Machine-learning estimates, not calculations

At the estimated HSE06 level, Be on Al's site next to Ti on Al's site in alpha-Al2O3 [R-3c] shows a binding energy (positive if they attract) (Fermi level at the valence band's top) of -0.43 eV.

At the ML-HSE06 level, an interstitial nitrogen atom complexed with an interstitial nitrogen atom in baddeleyite-type HfO2 (remark: shallow levels aren't counted) shows a transition level above valence band (+4/+2) of 1.18 eV.

According to estimated HSE06, a germanium atom occupying a silicon lattice site complexed with a tellurium atom occupying a silicon lattice site in 4H-SiC (remark: shallow levels aren't counted) has a transition level above valence band (+2/+1) of 2.3 eV.

At the surrogate HSE06 level, an aluminum atom occupying a silicon lattice site complexed with a bromine atom occupying an oxygen lattice site in α-quartz SiO2 shows a binding energy (positive if they attract) (Al_Si(0) + Br_O(+1) → Al_Si–Br_O(+1)) of 1.14 eV.

At the ML-HSE06 level, a vacancy complexed with an interstitial fluorine atom in C [Fd-3m] shows a binding energy (positive if they attract) (v_C(+2) + F_i(-1) → v_C–F_i(+1)) of 5.55 eV.

According to estimated r2SCAN, sulfur diffusing interstitially in GeO2 [P42/mnm] (rutile, q=0) has a migration barrier of 0.96 eV.

At the surrogate HSE06 level, a manganese atom occupying a boron lattice site complexed with an interstitial lithium atom in BN [F-43m] shows a binding energy (positive if they attract) (between neutral defects) of 4.34 eV.

At the surrogate HSE06 level, substitutional antimony complexed with an interstitial cobalt atom in Si (remark: shallow levels aren't counted) shows a transition level above valence band (+2/+1) of 0.74 eV.

According to ML-predicted r2SCAN, diffusion of the As_{O}-V_{O} complex in Y2O3 [Ia-3] (bixbyite, q=+3) has a migration barrier of 1.97 eV.

At the surrogate HSE06 level, an aluminum atom occupying a zinc lattice site complexed with a zinc-on-gallium antisite defect in ZnGaInO4 [P2/m] (alloy in an ordered configuration) shows a binding energy (positive if they attract) (Fermi level at the conduction band's bottom) of 0.44 eV.

At the estimated HSE06 level, a titanium atom occupying a zirconium lattice site complexed with an interstitial copper atom in monoclinic ZrO2 shows a binding energy (positive if they attract) (Ti_Zr(-1) + Cu_i(0) → Ti_Zr–Cu_i(-1)) of 0.7 eV.

According to ML-predicted HSE06, an arsenic atom occupying a gallium lattice site complexed with a germanium atom occupying a gallium lattice site in GaN has a binding energy (positive if they attract) (Fermi level at the valence band's top) of -0.94 eV.